# Values estimated by a neural network for real and hypothetical materials (not simulated directly)

When GeMoO₅ (No. 9) is calculated with ML-r2SCAN+rVV10, the formation enthalpy is -1.93 eV/atom.
We ran ML-r2SCAN with HSE06 band edges on a palladium atom occupying an yttrium lattice site in YAgS₂ (No. 74) (growth conditions giving the lowest defect formation energy) (remark: further charges may be stable) and found that its defect formation energy E^f for a mid-gap Fermi level is 0.79 eV.
When ZrAlBiOx glass (Zr:Al:Bi = 58:21:21) is calculated with ML-r2SCAN+rVV10 (remark: a learned potential made the glass), the mass density ρm is 5.91 g/cm3.
When Cu₂Ga₂SeTe₃ (No. 5) is calculated with ML-GW (G0W0@r2SCAN), the predicted bandgap energy is 0.97 eV.
We ran an ML model of a learned potential on As–Te–S glass (74 at.% As, 3 at.% Te and 23 at.% S) and found that its ρ_mass is 4.06 g/cm3.
When SrCa₃Y₁₆Co₄ (No. 11) is calculated with ML-r2SCAN, the ħω_p is 1.21 eV.
When Pnma GdScO₃ (100) deposited on F4̄3m AlAs (111)A is calculated with ML-r2SCAN+rVV10 with HSE06 band edges (remark: 4f levels left out), the valence band offset of GdScO₃ with respect to AlAs is -3.02 eV.
When a (010) slab of MgCo₃S₄ (No. 2) (from the bulk band edges) is calculated with ML-r2SCAN, the ionization energy is 5.38 eV.